Estimates, from a fitted model

# ML-estimated bulk modulus [GPa]; ML-estimated highest phonon frequency [meV]; ML-estimated formation energy [eV per atom]; ML-estimated melting point [kelvin]
Ba2Al2ZnH4O8 64 291 -2.41 1197
Gd7S10 80 40.7 -2.35 2039
Cs$_{3}$MgRh$_{2}$N$_{6}$ 46 124 -0.18 1114
orthorhombic Ge$_{4}$Cl$_{2}$O$_{3}$ (Pbca) 20 86.7 -1.22 680
TmAlNi 100 39.2 -0.61 1523
Nd2Ge2Mo3O13 140 104 -2.51 1605
Sr$_{4}$CdAu$_{2}$O$_{8}$ 110 74.6 -2.02 1706
CaInRuFe (P63/mmc) 90 34.9 -0.17 1176
Er$_{2}$ReGe$_{2}$Se$_{6}$O 59 58.7 -1.24 1320
NaCu$_{3}$Pd$_{4}$O$_{12}$ 180 77.1 -0.67 1189
Nb0.71Mo0.29 200 32.2 -0.08 2391
Nd$_{2}$Ti$_{4}$C$_{3}$SN$_{8}$ 130 190 -1.24 1644
Hf2.86N2.68O1.32 210 92.4 -2.48 2817
MnBaBi2O6 (P1) 76 82.1 -1.87 1414
TmAlGe 80 39.9 -0.66 1640
CeGaCu$_{4}$ 100 32.1 -0.28 1197